# Values estimated by a neural network for materials that may not exist (not first-principles results)

Within ML-r2SCAN+D3, a-SiAsTeS (atomic ratio Si:As:Te:S = 5:29:9:57) (remark: a learned potential made the glass) is found to have a formation energy E<sub>f</sub> of -0.11 eV/atom.